Cu₃VS₄(110) slab (P-43m), from the bulk band edges by ML-r2SCAN -> ionization potential 4.61 eV
LaPO4 (C2221), (001) surface, from the bulk band edges by ML-r2SCAN -> ionization potential 7.31 eV
CsSr₂CdSbF₄(11-20) slab (R3), from the bulk band edges by ML-HSE06 -> ionization potential 3.31 eV
SmSF(001) slab (P4/nmm), from the bulk band edges by ML-HSE06 (remark: 4f levels left out) -> ionization potential 7.10 eV
Ba₂Sr₂Bi₂O(001) slab (I4/mmm), from the bulk band edges by ML-HSE06 -> ionization potential 3.28 eV
Sr₃Te₈P₆O₃₆(011) slab (P-1), from the bulk band edges by ML-r2SCAN -> ionization potential 7.10 eV
ordered Hg₀.₅Cd₀.₅SiAs₂(120) slab (P222₁), from the bulk band edges by ML-HSE06 -> ionization potential 5.21 eV
Ag3GaS3 (P21/c), (100) surface, from the bulk band edges by ML-r2SCAN -> ionization potential 5.67 eV
SrMgZn2O4 (I-42m), (110) surface, from the bulk band edges by ML-HSE06 -> ionization potential 5.74 eV
NaLi₂SF(110) slab (I4/mcm), from the bulk band edges by ML-HSE06 -> ionization potential 4.67 eV
BaCa2Si3AsN5 (P-1), (010) surface, from the bulk band edges by ML-r2SCAN -> ionization potential 3.16 eV
Sr₆Y₂Ga₄O₁₅(001) slab (C2), from the bulk band edges by ML-r2SCAN -> ionization potential 4.64 eV